Q: What does ML-HSE give for Si12H12Mo2O16 in P-1?
A: The estimated band gap is 2.95 eV.

Task: estimate the ML-r2SCAN on a learned potential's paths result for Se diffusion via vacancies in tetragonal Se3Ti2O7 in I4/mmm (ion charge: 2, path: the easiest).
Answer: migration barrier 0.98 eV

Q: What does an ML model of a dielectric-dependent hybrid + spin-orbit coupling give for BiScO3/La0.5Bi0.5ScO3 on BScO3(001) (remark: this method failed a lab check)?
A: The hole barrier from the first layer into the second is 0.10 eV.

Q: What does ML-r²SCAN give for orthorhombic BaCaPdF6 in Aea2 (T = 300 K)?
A: The isotopically pure lattice thermal conductivity is 1.46 W/(m K).

Task: estimate the ML-r2SCAN+rVV10 result for triclinic CdCON2H4Br2 in P-1.
Answer: bulk modulus 18.6 GPa

Q: What does ML-vdW-DF3-opt2 give for orthorhombic NbVS2 in Pnma?
A: The energy of formation is -1.12 eV/atom.

Q: What does ML-r²SCAN give for RbCu2Au3 in P6/mmm?
A: The bulk modulus is 84 GPa.

Task: estimate the ML-HSE06 + spin-orbit coupling result for Ga0.875In0.125As/ZnSe grown on Ge(110) (remark: this method failed a lab check).
Answer: hole barrier from the first layer into the second 1.03 eV